All values below are estimates from a machine-learned model of what the named method would give, not calculations or measurements. Some random noise has been added.

Property: interstitial trapping energy; system: the palladium interstitial attached to a vacancy with one Bi on neighbouring lattice sites in Si (remark: all defects neutral); ML-estimated HSE06 value: 2.71 eV.
What does ML-estimated HSE06 give for the Eb for neutral defects (> 0 is attractive) of Fe on Ge's site next to Ru on Ge's site in diamond-cubic Ge (Fd-3m)? about 1.2 eV.
According to ML-estimated HSE06, the binding energy (positive means attraction) for neutral pair from neutral constituents for the (Al_i–Se_Si) defect complex in zinc-blende Si0.5Ge0.5 (compositionally ordered alloy) equals 1.9 eV.
The ML-estimated HSE06 data give the binding energy (positive if they attract) (between neutral defects) for substitutional oxygen on the silicon site adjacent to substitutional manganese on the silicon site in zinc-blende Si0.5Ge0.5 (F-43m, No. 216, ordered arrangement of the alloy atoms) as 1.67 eV.
The total vacancy-dopant binding energy obtained with ML-estimated HSE06 for the vacancy-dopant cluster AlGaV in diamond cubic Si (Fd-3m) (remark: all defects neutral) is 2.7 eV.
The ML-estimated HSE06 prediction for the interstitial binding energy (relative to the existing neutral cluster and a distant neutral interstitial, positive if bound) of a vacant site bordered by one Sb in substitutional positions in diamond-cubic Ge (Fd-3m) after capturing an interstitial carbon atom is 3.6 eV.
Based on ML-estimated HSE06, the binding energy of the complex (positive means attraction) for neutral defects for the Na$_{Ge}$-Cr$_{Ge}$ associate in diamond-cubic Ge is estimated at about 1.32 eV.
Property: stepwise interstitial binding energy; system: a dopant-vacancy complex of composition P3V in α-Ge after capturing the S_i defect (remark: all defects neutral); ML-estimated HSE06 value: about 2.1 eV.
For the complex formed when interstitial sulfur joins the As2V cluster in diamond cubic Si, ML-estimated HSE06 gives the neutral-interstitial binding energy as 3.5 eV.
In this work, the binding energy (positive if they attract) (between neutral defects) for interstitial Pd next to interstitial Pt in diamond-cubic Ge (Fd-3m) at the ML-estimated HSE06 level is 1.0 eV.
If ML-estimated HSE06 is used for the complex formed by a germanium monovacancy and a vanadium atom occupying a germanium lattice site in zinc blende SiGe (an ordered alloy), the resulting association energy for neutral pair from neutral constituents (energy cost of separating the pair) is about 2.6 eV.
Based on ML-estimated HSE06, the binding energy Eb for neutral pair from neutral constituents (> 0 is attractive) for a Sc–Al defect pair (Sc_Si–Al_Ge) in zinc-blende Si0.5Ge0.5 (F-43m, #216, modeled as an ordered alloy) is estimated at 0.5 eV.
If you need the capture energy (drop in energy on adding one neutral interstitial to the neutral cluster) for the defect in diamond cubic Si (Fd-3m) made by adding an extra chlorine atom between lattice sites to the CV cluster, ML-estimated HSE06 gives about 4.5 eV.
System: the Cr_i-W_Si complex in zinc-blende GeSi (ordered mixed crystal); functional: ML-estimated HSE06; pair binding energy (neutral pair from neutral constituents, positive if bound): 2.2 eV.
